Predictions of a model fitted to DFT for real and hypothetical materials (not first-principles results).

ML-r2SCAN+rVV10 gives O4PbSn in Cmmm, No. 65 an average lattice thermal conductivity κL at 300 K without isotope scattering (Boltzmann transport equation, r2SCAN) of 26 W/m-K.
ML-r2SCAN, from the Fermi surface predicts that CaGa3Pd2 in P6/mmm, No. 191 has a mean plasma energy ħω_p of 5.7 eV.
ML-r2SCAN gives Mn3Si2Ta3 in R32, No. 155 an ωp of 2.5 eV.
ML-r2SCAN gives lutetium oxyselenide in P-3m1, No. 164 (calculated at 300 K) an isotopically pure lattice thermal conductivity of 15 W/m-K.
ML-HSE06 + spin-orbit coupling predicts that AlAs0.4375Sb0.5625/AlAs0.3125Sb0.6875 on InAs(001) (remark: this method failed a lab check) has an electron barrier from AlAs0.4375Sb0.5625 into AlAs0.3125Sb0.6875 of 0.1 eV.
ML-r2SCAN gives the (311) surface of V2PdAl in Fm-3m a work function of 4.1 eV.
ML-PBEsol gives the (111) facet of Re5WZr3 in Cmcm, No. 63 a work function of 3.8 eV.
ML-r2SCAN+U predicts that NbV7O8 in C2/m has a formation energy per atom of -2.1 eV per atom.